Every entry in this file is a machine-learned estimate of what the listed functional would return, not a calculated or measured result. Some random noise has been added.

For an yttrium substitutional on germanium neighboring an iron interstitial defect in zinc blende SiGe (F-43m, No. 216, alloy with ordered site occupancy), the ML-estimated HSE06 Eb for neutral pair from neutral constituents (energy released on pairing) is 2.6 eV.
Estimated complex binding energy (isolated defects minus complex) for neutral pair from neutral constituents for the (Nb$_\text{i}$–Mo$_\text{i}$) defect complex in diamond cubic Si (Fd$\bar{3}$m) (ML-estimated HSE06): about 0.9 eV.
For the Ag–vacancy pair (V_Si–Ag_Si) in diamond cubic Si, the binding energy (positive if they attract) (between neutral defects) at the ML-estimated HSE06 level of theory is 2.3 eV.
Question: For diamond-cubic Ge (Fd-3m) containing an extra Mn atom between lattice sites attached to a vacancy whose nearest neighbours include two As (remark: all defects neutral), what is the incremental interstitial binding energy in ML-estimated HSE06? Answer: 3.6 eV.
The ML-estimated HSE06 value of the stepwise interstitial binding energy for a vacant site bordered by two P in substitutional positions in Ge after capturing an interstitial Ni atom (remark: all defects neutral) is about 3.5 eV.
Within ML-estimated HSE06, the binding energy Eb (isolated defects minus complex) for neutral defects for the Sc–Sc complex (Sc_Si–Sc_i) in diamond cubic silicon (Fd-3m) comes to 3.04 eV.
System: the B_{Ge}–Zn_{Ge} pair in diamond-cubic Ge (Fd-3m); functional: ML-estimated HSE06; binding energy (positive if they attract) (between neutral defects): about 0.08 eV.
Result for a defect pair of the scandium interstitial and oxygen substituting for germanium in zinc-blende SiGe (ordered mixed crystal), ML-estimated HSE06 level, binding energy (positive if they attract) (between neutral defects): 2.33 eV.
Based on ML-estimated HSE06, the pair binding energy (energy released on pairing) for neutral pair from neutral constituents for the niobium-lithium pair (Nb_{i}–Li_{Si}) in zinc-blende SiGe (alloy with ordered site occupancy) is estimated at 2.4 eV.
